| Crystal | Space group | Theory | Mean phonon frequency [cm-1] |
|---|---|---|---|
| tetralithium diphosphate | P2$_1$/c | ML-DFT (r2SCAN) | 507 |
| UNb$_2$O$_6$ | P-31m | ML-r²SCAN+U | 339 |
| KBaFeWO$_5$F | Imm2 | ML-r²SCAN+U | 291 |
| FeScInF$_6$ | P312 | ML-r²SCAN+U | 234 |
| Na$_{10}$Si$_3$Hg$_5$Ge$_2$Te$_{20}$ | C222$_1$ | ML-r²SCAN+rVV10 | 118 |
| BaLiSF | P4/nmm | ML-DFT (r2SCAN) | 212 |
| Ba$_2$PtTiO$_6$ | P2$_1$/c | ML-DFT (r2SCAN) | 309 |
| Be8BCl3F16 | Imm2 | ML-DFT (r2SCAN) | 459 |
| Ca$_4$As$_2$Te | Fd-3m | ML-r²SCAN+rVV10 | 147 |
| NaOsO$_3$ | R3c | ML-DFT (r2SCAN) | 345 |
| CdMgO$_2$ | P-4m2 | ML-DFT (r2SCAN) | 329 |
| NiTaAsO$_6$ | P-31c | ML-r²SCAN+U | 402 |
| Rb$_4$Cr$_2$Ni$_2$AsSe$_8$ | C2/m | ML-r²SCAN+rVV10 | 136 |
| BiSiSe$_3$ | Pnna | ML-r²SCAN+rVV10 | 167 |
| Sr$_4$As$_2$S | Fd-3m | ML-r²SCAN+rVV10 | 127 |
| LiZr2Ta3N6 | P63/mcm | ML-DFT (r2SCAN) | 383 |